P63mc CdS(10-10) on Pa-3 MgTe2(100) | ML-r2SCAN+rVV10 with HSE06 band edges | hole barrier from the film into the substrate: -1.01 eV
I-42m Cu2HgGeS4(103) on R-3c Ga2O3(01-12) | ML-r2SCAN+rVV10 with HSE06 band edges | hole barrier from the film into the substrate: 2.77 eV